The numbers that follow are not calculations or measurements: all are machine-learned estimates of what the specified method would give. Some random noise has been added.

Modelling a complex of a hydrogen interstitial defect and chromium replacing silicon in zinc-blende Si₀.₅Ge₀.₅ (ordered alloy phase) with surrogate DFT-HSE06, one finds that the pairing energy for neutral pair from neutral constituents (energy cost of separating the pair) is 2.0 eV.
Question: For the Ru_{Si}–Pd_{i} center in zinc-blende Si0.5Ge0.5 (ordered arrangement of the alloy atoms), what is the binding energy (positive if they attract) (between neutral defects) in surrogate DFT-HSE06? Answer: about 0.9 eV.
According to surrogate DFT-HSE06, the binding energy (positive if they attract) (between neutral defects) for S_Ge–Ni_Ge in Ge equals about 2.0 eV.
The surrogate DFT-HSE06 number for the binding energy (positive if they attract) (between neutral defects) of a complex of interstitial Zr and a Sr substitutional ($\mathrm{Zr_{i}}$–$\mathrm{Sr_{Si}}$) in diamond cubic Si is about 2.7 eV.
For $\mathrm{Au_{Ge}}$–$\mathrm{Pd_{i}}$ in zinc blende Si$_{0.5}$Ge$_{0.5}$ (an ordered alloy), the binding energy (positive if they attract) (between neutral defects) expected from surrogate DFT-HSE06 is about 0.8 eV.
System: interstitial sulfur neighboring iron replacing silicon in zinc blende SiGe (ordered alloy structure); functional: surrogate DFT-HSE06; complex binding energy (neutral defects, energy cost of separating the pair): 1.1 eV.
Surrogate DFT-HSE06 | interstitial H next to interstitial Na in diamond cubic Si (Fd-3m) | binding energy (positive if they attract) (between neutral defects) | about 1.2 eV
What does surrogate DFT-HSE06 give for the binding energy of the complex (neutral pair from neutral constituents, > 0 is attractive) of an Ag substitutional on Si next to an interstitial Zr atom in zinc-blende SiGe (ordered alloy structure)? 2.1 eV.
If surrogate DFT-HSE06 is used for B on Si's site next to Ca on Si's site in zinc-blende SiGe (F-43m, an ordered alloy), the resulting binding energy (positive if they attract) (between neutral defects) is 0.70 eV.
Based on surrogate DFT-HSE06, the binding energy (energy released on pairing) for neutral pair from neutral constituents for the H_Si–Sb_Ge pair in zinc-blende Si0.5Ge0.5 (alloy in an ordered configuration) is estimated at about 1.8 eV.
For the binding energy (positive if they attract) (between neutral defects) of a complex of Cr at a substitutional site and F at a substitutional site in elemental silicon (Si), surrogate DFT-HSE06 yields about 2.4 eV.
With exchange and correlation described by surrogate DFT-HSE06, the complex binding energy (energy released on pairing) for neutral pair from neutral constituents for the Co_i-F_Ge complex in zinc-blende SiGe (F-43m, No. 216, an ordered alloy) is 2.77 eV.
With exchange and correlation described by surrogate DFT-HSE06, the E_bind (energy released on pairing) for neutral defects for bromine at a substitutional site complexed with platinum at a substitutional site in diamond cubic Si is 2.15 eV.
The value we adopt for the surrogate DFT-HSE06 association energy (neutral pair from neutral constituents, energy released on pairing) of the (Mg_Ge–Ba_Ge) defect complex in zinc-blende Si0.5Ge0.5 (an ordered alloy) is 1.77 eV.
